Values estimated by a neural network for known or invented materials (not first-principles results):

an ML model of a dielectric-dependent hybrid + SOC gives the interface of PbSnO3 with Ba0.5Sr0.5Zr0.75Sn0.25O3, pseudomorphic on Ba0.5Pb0.5ZrO3(001) (remark: this method failed a lab check) a conduction band offset Ec(Ba0.5Sr0.5Zr0.75Sn0.25O3) − Ec(PbSnO3) of 2.1 eV.

an ML model of a dielectric-dependent hybrid + SOC gives the interface of BiAl0.25Sc0.75O3 with LaSc0.5In0.5O3, pseudomorphic on LaGa0.5Sc0.5O3(001) (remark: this method failed a lab check) a conduction band offset Ec(LaSc0.5In0.5O3) − Ec(BiAl0.25Sc0.75O3) of 2.3 eV.

an ML model of a dielectric-dependent hybrid + SOC gives SrZr0.75Sn0.25O3/La0.5Y0.5LuO3 on BaTiO3(001) (remark: this method failed a lab check) a conduction band offset Ec(La0.5Y0.5LuO3) − Ec(SrZr0.75Sn0.25O3) of 1.3 eV.

an ML model of a dielectric-dependent hybrid + SOC predicts that the interface of β-(Al0.75In0.25)2O3 with β-(Al0.25Ga0.75)2O3, pseudomorphic on β-Al0.25In0.25Ga1.5O3(010) (remark: this method failed a lab check) has a conduction band offset Ec(β-Al0.5Ga1.5O3) − Ec(β-Al1.5In0.5O3) of -0.4 eV.

an ML model of a dielectric-dependent hybrid + SOC predicts that the interface of β-(Sc0.25Ga0.75)2O3 with β-(Al0.375Ga0.625)2O3, pseudomorphic on β-Al1.25Ga0.75O3(−201) (remark: this method failed a lab check) has a conduction band offset Ec(β-Al0.75Ga1.25O3) − Ec(β-Sc0.5Ga1.5O3) of 0.2 eV.

an ML model of a dielectric-dependent hybrid + SOC gives the interface of β-Al0.75In0.5Ga0.75O3 with β-Ga2O3, pseudomorphic on β-Ga2O3(001) (remark: this method failed a lab check) a conduction band offset Ec(β-Ga2O3) − Ec(β-Al0.75In0.5Ga0.75O3) of 0.0 eV.

an ML model of a dielectric-dependent hybrid + SOC gives the interface of PbHf0.25Sn0.75O3 with K0.5Ag0.5Nb0.75Sb0.25O3, pseudomorphic on LaInO3(001) (remark: this method failed a lab check) a conduction band offset Ec(K0.5Ag0.5Nb0.75Sb0.25O3) − Ec(PbHf0.25Sn0.75O3) of -1.1 eV.

an ML model of a dielectric-dependent hybrid + SOC gives the interface of β-Al0.5In0.5GaO3 with β-Al1.25In0.5Ga0.25O3, pseudomorphic on β-Ga2O3(010) (remark: this method failed a lab check) a conduction band offset Ec(β-Al1.25In0.5Ga0.25O3) − Ec(β-Al0.5In0.5GaO3) of 0.5 eV.

an ML model of a dielectric-dependent hybrid + SOC gives the interface of PbSnO3 with K0.5Na0.5NbO3, pseudomorphic on AgNbO3(001) (remark: this method failed a lab check) a conduction band offset Ec(K0.5Na0.5NbO3) − Ec(PbSnO3) of -0.7 eV.

an ML model of a dielectric-dependent hybrid + SOC gives the interface of LaScO3 with PbGeO3, pseudomorphic on KTa0.25Nb0.75O3(001) (remark: this method failed a lab check) a conduction band offset Ec(PbGeO3) − Ec(LaScO3) of -4.0 eV.

an ML model of a dielectric-dependent hybrid + SOC predicts that the interface of LaYO3 with LaAl0.75Y0.25O3, pseudomorphic on BiAl0.75Ga0.25O3(001) (remark: this method failed a lab check) has a conduction band offset Ec(LaAl0.75Y0.25O3) − Ec(LaYO3) of -0.7 eV.

an ML model of a dielectric-dependent hybrid + SOC predicts that PbTiO3/CaTiO3 on SrTiO3(001) (remark: this method failed a lab check) has a conduction band offset Ec(CaTiO3) − Ec(PbTiO3) of 0.3 eV.